Predictions of a model fitted to DFT (not simulated directly)

Q: What does ML-HSE06 + SOC give for In0.75Al0.0625Ga0.1875As/GaAs1−xSbx (x = 0.1875) on a (001) InP substrate (remark: this method failed a lab check)?
A: The electron barrier from the first layer into the second is 0.27 eV.

Q: What does ML-r²SCAN+rVV10 give for C13H13BrGe2O2 (space group No. 4)?
A: The hole mass is 8.1 m_e.

Q: What does ML-DFT-r2SCAN give for 41.2TiO2-41.2SiO2-17.6Al2O3 glass (mol%) (remark: a learned potential made the glass)?
A: The estimated gap with tail states is 3.03 eV.

Task: estimate the ML-DFT-r2SCAN result for Ac2Hf2BiIrPt9 (space group No. 156).
Answer: estimated band gap 0.00 eV